Estimated by a model fitted to DFT

compound; space group; case; functional; remark; result
4H-SiC; -; Cr_i–O_i pair; ML-estimated HSE06; shallow levels aren't counted; (+2/+1) CTL below the CBM 1.96 eV
ordered Hf0.5Zr0.5O2; Pc; La_Hf–Mn_Zr pair, chemically ordered alloy; surrogate HSE06; shallow levels aren't counted; donor ionization energy (+1/0) 4.69 eV
cubic Sc2O3; -; O_Sc–Cu_i pair; ML-HSE06; shallow levels aren't counted; (0/-1) CTL below the CBM 1.99 eV
quartz (SiO2); P3_221; C_Si–Sr_Si pair; ML-estimated HSE06; shallow levels aren't counted; (0/-1) CTL below the CBM 5.24 eV
anatase TiO2; I41/amd; Ge on Ti's site next to N on O's site; ML-HSE06; shallow levels aren't counted; (+5/-1) CTL below the CBM 1.47 eV
o-HfO2; Pca2_1; Lu_Hf–P_Hf pair; estimated HSE06; shallow levels aren't counted; (-2/-4) CTL below the CBM 0.85 eV
wurtzite AlN; P63mc; As on N's site next to Sr on Al's site; ML-predicted HSE06; shallow levels aren't counted; donor ionization energy (+1/0) 3.86 eV
molybdenite (MoS2); P6_3/mmc; C_S–Li_i pair; estimated HSE06; shallow levels aren't counted; donor ionization energy (+1/0) 1.27 eV
β-Si3N4; P6_3/m; Y_Si–O_i pair; surrogate HSE06; shallow levels aren't counted; donor ionization energy (+1/0) 5.47 eV
α-Al2O3; -; Y_Al–C_i pair; ML-HSE06; shallow levels aren't counted; (-1/-2) CTL below the CBM 2.63 eV
bixbyite In2O3; Ia-3; Mg_In–Sc_In pair; estimated HSE06; shallow levels aren't counted; donor ionization energy (+1/0) 1.97 eV
β-Ga2O3; -; La_Ga–Si_Ga pair; surrogate HSE06; shallow levels aren't counted; (+2/+1) CTL below the CBM 3.85 eV